Estimated by a model fitted to DFT

HfO2 (Pca21), N migration by the interstitial mechanism, polar orthorhombic, charge -3
functional: ML-predicted r2SCAN
migration barrier: 1.3 eV

rhombohedral TaLiO₃ (No. 161), interstitial W (Wᵢ) diffusion, q=0
functional: ML-estimated r2SCAN
migration barrier: 1.54 eV

diamond-cubic Ge (Fd-3m), P on Ge's site next to Pt on Ge's site
functional: ML-predicted HSE06
binding energy (positive if they attract) (P_Ge(+1) + Pt_Ge(0) → P_Ge–Pt_Ge(+1)): 0.43 eV

YOF (R-3m), N migration by the interstitial mechanism, rhombohedral, charge -1
functional: surrogate r2SCAN
migration barrier: 1.49 eV

4H-SiC (No. 186), interstitial Co (Coᵢ) diffusion, q=+1
functional: ML-r2SCAN
migration barrier: 2.21 eV

Si, Siᵢ–Pd_Si complex
functional: estimated HSE06
binding energy (positive if they attract) (Pd_Si(0) + Si_i(0) → Pd_Si–Si_i(0)): 2.47 eV

MgO, Kᵢ–N_O complex
functional: ML-estimated HSE06
remark: shallow levels aren't counted
transition level above valence band (+4/+2): 0.07 eV

ZrHfO₄ (No. 7), Sr_Hf–Hf_O complex, long-range-ordered alloy
functional: ML-predicted HSE06
remark: shallow levels aren't counted
transition level above valence band (+2/0): 3.59 eV

beta-Si₃N₄, Zr_Si–C_N complex
functional: ML-estimated HSE06
remark: shallow levels aren't counted
transition level below conduction band (-1/-2): 0.54 eV

monoclinic ZrO₂ (No. 14), migration of the Ni_Zr–V_Zr pair, q=+2
functional: ML-estimated r2SCAN
migration barrier: 3.13 eV

GaN (P63mc), S migration by the interstitial mechanism, wurtzite, charge +2
functional: estimated HSE06
migration barrier: 1.32 eV

sinoite (Si₂N₂O), vanadium interstitial neighboring a C-for-O substitution
functional: ML-HSE06
remark: shallow levels aren't counted
transition level below conduction band (-1/-2): 0.27 eV

zinc-blende SiGe, Oᵢ–Zn_Si complex, long-range-ordered alloy
functional: surrogate HSE06
binding energy (positive if they attract) (between neutral defects): 0.3 eV

AlN, Zr_Al–Sc_Al complex
functional: ML-HSE06
binding energy (positive if they attract) (between neutral defects): 0.35 eV

anatase TiO₂, Sc_Ti–Al_Ti complex
functional: ML-HSE06
binding energy (positive if they attract) (Al_Ti(-1) + Sc_Ti(-1) → Al_Ti–Sc_Ti(-2)): -0.09 eV

tetragonal SrTiO3 (I4/mcm), Nb on Ti's site next to interstitial H
functional: estimated HSE06
binding energy (positive if they attract) (between neutral defects): -0.16 eV

2H-WS₂ (No. 194), Feᵢ–Ti_W complex
functional: ML-predicted HSE06
remark: shallow levels aren't counted
transition level below conduction band (0/-1): 0.37 eV

β-Ga₂O₃ (No. 12), interstitial N (Nᵢ) diffusion, q=-1
functional: ML-estimated r2SCAN
migration barrier: 1.34 eV

zinc-blende GaAs (F-43m), S on As's site next to interstitial Li
functional: surrogate HSE06
binding energy (positive if they attract) (S_As(+1) + Li_i(+1) + 2 e⁻ → S_As–Li_i(0)): -0.03 eV

bixbyite Sc₂O₃ (No. 206), interstitial Sb (Sbᵢ) diffusion, q=+3
functional: ML-estimated r2SCAN
migration barrier: 1.83 eV

cubic BAs (F-43m), K on B's site next to Ti on B's site
functional: surrogate HSE06
binding energy (positive if they attract) (K_B(-1) + Ti_B(0) → K_B–Ti_B(-1)): 0.94 eV

α-quartz SiO2 (P3221), Fe on Si's site next to Na on Si's site
functional: estimated HSE06
remark: shallow levels aren't counted
transition level below conduction band (-3/-4): 2.47 eV

h-BN (P63/mmc), Zn on B's site next to interstitial B
functional: estimated HSE06
remark: shallow levels aren't counted
transition level above valence band (-1/-2): 5.12 eV

GaP, Zn_Ga–Ca_Ga complex
functional: ML-HSE06
remark: shallow levels aren't counted
transition level above valence band (0/-1): 0.08 eV